Calculated results with some random noise added

Formula, Symmetry, System, Method, Remark, Result
diamond-cubic germanium, -, substitutional Al atom adjacent to a substitutional Ga atom (Al_Ge–Ga_Ge), approximate DFT-HSE06, Al_Ge–Ga_Ge(0) may not be converged, "E_bind (Fermi energy at the valence band edge, positive if bound) -0.43 eV"
carbon, #227, substitutional As atom adjacent to H in an interstitial position (As_C–H_i), approximate DFT-HSE06, -, "E_bind (neutral defects, positive if bound) 2.54 eV"
ordered Hf0.5Zr0.5O2, #7, "H in an interstitial position adjacent to H in an interstitial position (H_i–H_i), ordered mixed crystal", approximate DFT-HSE06, -, "E_bind ((H_i–H_i)[-2] formed from H_i[-1] + H_i[-1], positive if bound) 0.48 eV"
zinc-blende gallium phosphide, #216, substitutional Cd impurity at the Ga site adjacent to a substitutional S impurity at the P site (Cd_Ga–S_P), approximate DFT-HSE06, -, "E_bind (neutral defects, positive if bound) 2.7 eV"
wurtzite aluminum nitride, -, substitutional Si impurity at the Al site adjacent to a substitutional Si impurity at the Al site (Si_Al–Si_Al), approximate DFT-HSE06, -, "E_bind (neutral defects, positive if bound) 0.17 eV"
4H-SiC, P63mc, Ga on Si's site next to P on Si's site, approximate DFT-HSE06, -, "E_bind ((Ga_Si–P_Si)[0] formed from Ga_Si[-1] + P_Si[+1], positive if bound) 0.69 eV"
cubic Y2O3, Ia-3, F on O's site next to interstitial H, approximate DFT-HSE06, -, "E_bind ((F_O–H_i)[-2] formed from F_O[-1] + H_i[-1], positive if bound) -0.12 eV"
β-silicon nitride, -, substitutional Ge impurity at the Si site adjacent to a substitutional Mg impurity at the Si site (Ge_Si–Mg_Si), approximate DFT-HSE06, Ge_Si–Mg_Si(-2) is lower with its parts further apart, "E_bind ((Ge_Si–Mg_Si)[-2] formed from Ge_Si[0] + Mg_Si[-2], positive if bound) -0.3 eV"
alpha-alumina, #167, substitutional C impurity at the Al site adjacent to a substitutional Si impurity at the Al site (C_Al–Si_Al), approximate DFT-HSE06, -, "E_bind (Fermi energy at mid-gap, positive if bound) 0.35 eV"
monoclinic gallium oxide, -, substitutional S impurity at the O site adjacent to a substitutional Si impurity at the Ga site (S_O–Si_Ga), approximate DFT-HSE06, S_O–Si_Ga(+7) may not be converged; the host may rearrange around S_O–Si_Ga(+7); S_O(+4) may not be converged; the host may rearrange around S_O(+4), "E_bind (Fermi level at the host's own trapped hole's level, positive if bound) -0.98 eV"
o-hafnium oxide, #29, substitutional Al impurity at the Hf site adjacent to a substitutional N impurity at the O site (Al_Hf–N_O), approximate DFT-HSE06, -, "E_bind ((Al_Hf–N_O)[-1] formed from Al_Hf[-1] + N_O[0], positive if bound) 0.07 eV"
magnesium oxide, #225, substitutional Sc impurity at the Mg site adjacent to the Mg vacancy (Sc_Mg–V_Mg), approximate DFT-HSE06, -, "E_bind ((Sc_Mg–V_Mg)[-1] formed from Sc_Mg[+1] + V_Mg[-2], positive if bound) 1.24 eV"